# Values estimated by a neural network for materials that may not exist (not simulated directly)

orthorhombic barium titanate (010)/orthorhombic barium carbonate (100)
functional: ML-r2SCAN+rVV10 with HSE06 band edges
electron barrier from BaCO$_{3}$ into BaTiO$_{3}$: -2.39 eV

HoGaSO6 in P-31c, at 300 K
functional: ML-r2SCAN meta-GGA
four-phonon share of heat-carrying phonon scattering in per cent: 3.51

tetragonal magnesium platinum arsenide (MgPt$_{6}$As) in #123
functional: ML-r2SCAN meta-GGA
imaginary dielectric function ε$_{2}$ (interband only) at 0.5 eV: 31.4

triclinic copper palladium chloride (CuPdCl$_{4}$) in #2
functional: ML-r2SCAN+rVV10
m*$_{DOS}$,h: 6.5 m0

orthorhombic intermetallic CaAg$_{4}$Al$_{4}$ in #49
functional: ML-r2SCAN meta-GGA
reflectivity at 450 nm: 63.2 %

triclinic C$_{10}$H$_{14}$MnN$_{8}$O$_{2}$ in #2
functional: ML-r2SCAN+rVV10
spacing of the two lowest conduction bands in the spin channel of the CBM: 0.09 eV

trigonal Ba$_{2}$Sr$_{3}$YCu$_{6}$Si$_{6}$ in #143
functional: ML-r2SCAN meta-GGA
reflectivity at 550 nm: 49.7 %

tetragonal zinc molybdenum oxide (Zn$_{2}$MoO$_{5}$) in #84
functional: ML-r2SCAN+U
net spin moment: 0.000 μB/atom

Sr3GeO5 in P4/ncc, at 300 K
functional: ML-r2SCAN meta-GGA
wavenumber below which vibrational modes carry 50% of the heat current: 52.9 cm⁻¹

CaBe2(BO3)2 in Fddd
functional: ML-r2SCAN meta-GGA
specific heat c$_{v}$ at 298 K: 0.880 J/(g K)

tetragonal sodium cerium oxide (NaCeO$_{2}$) in #141
functional: ML-r2SCAN meta-GGA
magnetization: 0.134 T

monoclinic CsRbCaSiTe$_{3}$Se in #10
functional: ML-r2SCAN+rVV10
atomization energy per atom: 3.53 eV atom⁻¹